* Ho$_{5}$In$_{2}$Te$_{2}$ (Cmce), (010) surface plane: ML-RPBE ΔE_O (RPBE) -2.94 eV
* glassy Zn-Se-Ga-Te (30 at.% Se, 29 at.% Ga and 11 at.% Te, balance Zn): ML-r2SCAN+rVV10 (remark: a learned potential made the glass) mass density (ρ) 5.21 g/cm³
* glassy Si$_{29.1}$Al$_{9.7}$Ca$_{1.6}$O$_{29.8}$N$_{29.8}$: ML-r2SCAN+rVV10 (remark: a learned potential made the glass) formation energy E$_{f}$ -2.02 eV per atom
* Th5As4Se (Immm), (100) surface: ML-RPBE ΔE_H (RPBE) 0.04 eV
* hexagonal WN(10$\bar{1}$0)/CdHfO$_{3}$(010) [Pnma], lattice match 3: ML-r2SCAN+rVV10 with HSE06 band edges (remark: this method failed a lab check) n-type Schottky barrier 0.73 eV
* Ge$_{2}$H$_{4}$C$_{5}$S$_{4}$Br$_{10}$ (P$\bar{1}$), (001) surface plane: ML-r2SCAN+rVV10 valence band maximum below the vacuum level 6.37 eV
* Cmc21 ZrGeTe4(010) on P21/c LaTaO4(100): ML-r2SCAN+rVV10 with HSE06 band edges VBM of the film relative to the substrate 2.50 eV
* Sr$_{10}$Po$_{2}$Sb$_{5}$At (Fm$\bar{3}$m): ML-r2SCAN+rVV10 hole mass 1.17 m₀